Machine-learning estimates, not calculations

At the ML-predicted HSE06 level, a complex of Mg on the Ge sublattice and the Ga_Ge substitutional defect at nearest-neighbour separation in diamond-cubic Ge (space group Fd-3m) (remark: shallow levels aren't counted) shows a E_C − ε(0/-1) of 0.74 eV. At the ML-predicted HSE06 level, In on Si's site next to Si on N's site in β-Si3N4 (space group P63/m) (remark: shallow levels aren't counted) shows a E_C − ε(+1/0) of 3.64 eV. According to ML-estimated HSE06, C on Zr's site next to interstitial H in monoclinic ZrO2 (remark: shallow levels aren't counted) has a distance of the +1/-1 level below the conduction band of 1.93 eV. At the ML-predicted HSE06 level, Mg at a site normally held by Hf with Mg occupying one Si site as its nearest neighbour in zircon-type HfSiO4 (remark: shallow levels aren't counted) shows a charge transition level (-1/-2) below the conduction band minimum of 5.8 eV.